Surrogate-model predictions

Within ML-predicted HSE06, a nearest-neighbor C_{Ca}–N_{F} pair in α-calcium difluoride is found to have a pair binding energy for C_{Ca}²⁺ + N_{F}⁰ -> (C_{Ca}-N_{F})²⁺ (energy released on pairing) of 2.51 eV.
A nearest-neighbor I_{O}–Mg_{Y} pair in bixbyite yttrium(III) oxide was studied in surrogate HSE06, where its pair binding energy for neutral pair from neutral constituents (energy released on pairing) equals 5.43 eV.
Within estimated HSE06, a vacancy of Ga next to interstitial N in wurtzite GaN (space group P63mc) is found to have a pair binding energy for neutral pair from neutral constituents (energy released on pairing) of 4.8 eV.
Within ML-estimated HSE06, a nearest-neighbor Sb_{Al}–C_{i} pair in zinc blende aluminium arsenide (space group F-43m) is found to have a pair binding energy for Sb_{Al}⁰ + C_{i}²⁻ -> (Sb_{Al}-C_{i})²⁻ (energy released on pairing) of 0.73 eV.
Within estimated HSE06, B on Ga's site next to Mo on Ga's site in zinc-blende GaSb (space group F-43m) is found to have a pair binding energy for neutral pair from neutral constituents (energy released on pairing) of 0.05 eV.
A nearest-neighbor Ge_{Hf}–Y_{Hf} pair in hafnium zirconate (space group Pc) (an ordered alloy) was studied in ML-estimated HSE06, where its pair binding energy for Fermi level at the host's own trapped hole's level (energy released on pairing) equals 0.26 eV.
Within ML-HSE06, a nearest-neighbor C_{P}–Ta_{Ga} pair in cubic gallium monophosphide is found to have a pair binding energy for C_{P}¹⁻ + Ta_{Ga}⁰ -> (C_{P}-Ta_{Ga})¹⁻ (energy released on pairing) of 0.13 eV.
C on Mg's site next to Ca on Mg's site in MgO (space group Fm-3m) was studied in ML-estimated HSE06, where its pair binding energy for C_{Mg}²⁻ + Ca_{Mg}⁰ -> (C_{Mg}-Ca_{Mg})²⁻ (energy released on pairing) equals 0.61 eV.
Within surrogate HSE06, a nearest-neighbor Lu_{Si}–Ti_{Si} pair in β-trisilicon tetranitride (space group P63/m) is found to have a pair binding energy for Fermi energy at mid-gap (energy released on pairing) of 0.12 eV.
Sb on Al's site next to interstitial Ni in α-Al2O3 (space group R-3c) was studied in ML-estimated HSE06, where its pair binding energy for Sb_{Al}⁰ + Ni_{i}⁰ -> (Sb_{Al}-Ni_{i})⁰ (energy released on pairing) equals 0.93 eV.
Within ML-HSE06, a nearest-neighbor Na_{Hf}–Co_{i} pair in baddeleyite-type hafnium dioxide is found to have a pair binding energy for Na_{Hf}²⁻ + Co_{i}²⁺ -> (Na_{Hf}-Co_{i})⁰ (energy released on pairing) of 2.95 eV.
A nearest-neighbor Cr_{i}–Na_{i} pair in elemental silicon-I was studied in surrogate HSE06, where its pair binding energy for Fermi energy at the conduction band edge (energy released on pairing) equals 0.3 eV.